# Machine-learning estimates (not first-principles results)

Zn6Mg2TeSeS6 (Pna21)
functional: ML-r2SCAN
predicted band-gap energy: 2.72 eV

Bi2Te2O (R-3m), O on Te's site, in the growth that favours it most
functional: ML-r²SCAN+rVV10 with HSE06 band edges
remark: further charges may be stable
formation energy (E_F = E_g/2): 1.14 eV

PtSi in contact with ZnO(10-10)
functional: ML-r2SCAN
interfacial energy γ: 0.18 J m-2

C10H8N2O2 (P21/c)
functional: ML-r²SCAN+rVV10
electron effective mass m*: 4.4 m0

La-Pt-In compound La2Pt15In11 (Cm)
functional: ML-r²SCAN, from the Fermi surface
mean plasma frequency: 2.99 eV

MgCdSe2 (P-4m2), (001) surface, from the bulk band edges
functional: ML-r²SCAN+rVV10
valence band maximum below the vacuum level: 6.10 eV

Ge0.625Si0.375/Ga0.875In0.125As heterojunction, strained to GaAs (110)
functional: ML-HSE06 with spin–orbit coupling
remark: this method failed a lab check
conduction band step from Si0.375Ge0.625 to In0.125Ga0.875As: -0.04 eV

amorphous Al2O3–SiO2–Ta2O5 (83.2 mol% Al2O3, 13.1 mol% SiO2, 3.7 mol% Ta2O5)
functional: ML-r2SCAN
remark: a learned potential made the glass
low-frequency dielectric constant: 8.6

monolayer MoSe2 on Pd(111)
functional: ML-r²SCAN+rVV10 with HSE06 band edges
remark: this method failed a lab check
electron barrier height: 1.01 eV

amorphous Si0.63Mg0.37O0.9N0.49
functional: ML-HSE06
remark: a learned potential made the glass
predicted E_g (with band tails): 4.26 eV

Y-Cu-Ga compound Y2CuGa (P4/mmm), (103) face
functional: ML-r2SCAN
surface energy: 1.23 J m-2

Ni3La on amorphous HfO2
functional: ML-r2SCAN
remark: a learned potential made the glass; this method failed a lab check
effective gate work function φ_m,eff: 3.50 eV

NiLiAsO4 (Pnma)
functional: ML-r2SCAN
hole eff. mass: 4.4 m0

SrNiH3 (strontium nickel hydride) (Pm-3m)
functional: ML-PBEsol with spin–orbit coupling
electron-phonon resistivity at 300 K: 4.7 μΩ cm

Er-Ta compound Er2Ta (P6/mmm)
functional: ML-r2SCAN
incompressibility: 70 GPa

amorphous Ga12Ge16Te38S34 (at.%)
functional: ML-HSE06
remark: a learned potential made the glass
predicted E_gap (excl. tail states): 1.65 eV

amorphous C36Ta33N31 at 3.157 g/cm³
functional: ML-r²SCAN+rVV10
remark: a learned potential made the glass
Young's modulus: 429 GPa

Ba15Lu14RuO38 (barium lutetium ruthenium oxide) (P21)
functional: ML-r2SCAN
electron effective mass m*: 16.0 m0

amorphous Nb0.83Te0.17O0.52N1.27
functional: ML-r²SCAN+rVV10
remark: a learned potential made the glass
energy of formation from the elements: -1.44 eV per atom

NaSb0.75Ta0.25O3/SrSnO3 heterojunction, strained to Ba0.5Sr0.5HfO3 (001)
functional: an ML model of a dielectric-dependent hybrid with spin–orbit coupling
remark: this method failed a lab check
conduction band step from NaTa0.25Sb0.75O3 to SrSnO3: 0.57 eV

VPd4Pt4 (I4/mmm), neutral V vacancy, V-rich
functional: ML-r2SCAN
ΔE_f: 3.14 eV

La-Mg-Bi compound LaMg3Bi3 (R-3), Mg-site vanadium
functional: ML-HSE06
remark: further charges may be stable
charge-state transition level (-/0) referenced to the VBM: 0.78 eV

Mn (I-43m), dilute Si dopant
functional: ML-r2SCAN
impurity solution energy relative to its pure element: -0.95 eV

InRhBr2O2 (Immm), (103) surface
functional: ML-r2SCAN
valence band maximum below the vacuum level: 5.81 eV

Gd3Y13O24 (P1)
functional: ML-r2SCAN
remark: without LO-TO splitting
maximum zone-center phonon frequency (no LO-TO splitting): 593 cm-1

NpNbB2Ru (Imm2)
functional: ML-r2SCAN
plasma frequency: 2.38 eV

Er3Ga2Sn2Pt17 (P1)
functional: ML-r2SCAN
electron-phonon resistivity at 300 K: 47 μΩ cm

amorphous Ga6Si5Te89 (at.%)
functional: an ML model of a learned potential
density ρ: 5.51 g/cm3

GaSb0.25As0.75/AlSb0.375As0.625 heterojunction, strained to InP (001)
functional: ML-HSE06 with spin–orbit coupling
remark: this method failed a lab check
conduction band step from GaAs0.75Sb0.25 to AlAs0.625Sb0.375: 0.50 eV

amorphous Nb26As20Se54
functional: ML-r²SCAN with HSE06's shift
remark: a learned potential made the glass; this method failed a lab check
predicted optical gap E_opt from Tauc extrapolation: 1.63 eV

MgGa2SnP4 (magnesium gallium tin phosphide) (I-4)
functional: ML-HSE06
predicted band-gap energy: 2.05 eV

Au2WSnIn2Zn2 (F-43m), (110) face
functional: ML-r2SCAN
work function Φ: 4.40 eV